Estimates for ideal, clean interfaces

Q: What does ML-predicted r2SCAN+rVV10 give for C2/m TaSb2(10-1) on P42/nmc HfO2(001) (remark: this method failed a lab check: work of separation)?
A: The work of separation is 0.4 J/m².

Task: estimate the ML-predicted r2SCAN+rVV10 result for Ni$_2$Si (001) [Pnma] on top of CuBSe$_2$ (101) [I$\bar{4}$2d] (remark: this method failed a lab check: work of separation).
Answer: work of separation 2.1 J/m²

Task: estimate the ML-predicted r2SCAN+rVV10 result for Cr$_3$C (011) [Pnma] on top of ZrB$_{12}$ (100) [Fm$\bar{3}$m].
Answer: work of separation 4.77 J/m²

Q: What does ML-predicted r2SCAN+rVV10 give for Cu (100) [Fm$\bar{3}$m] on top of CdF$_2$ (111) [Fm$\bar{3}$m] (remark: this method failed a lab check: work of separation)?
A: The work of separation is 0.83 J/m².

Task: estimate the ML-predicted r2SCAN+rVV10 result for TaN (11$\bar{2}$0) [P$\bar{6}$m2] on top of V$_3$Ge (111) [Pm$\bar{3}$n].
Answer: work of separation 4.39 J/m²

Task: estimate the ML-predicted r2SCAN+rVV10 result for YSi$_2$ (10$\bar{1}$0) [P6/mmm] on top of Cu$_3$Au (110) [Pm$\bar{3}$m].
Answer: work of separation 2.74 J/m²

Task: estimate the ML-predicted r2SCAN+rVV10 result for Pt$_2$Te$_3$ (0001) [R$\bar{3}$m] on top of YSi (001) [Cmcm].
Answer: work of separation 0.98 J/m²

Q: What does ML-predicted r2SCAN+rVV10 give for P63/mmc Ta4AlC3(0001) on P63/mmc Hf(10-10)?
A: The work of separation is 4.42 J/m².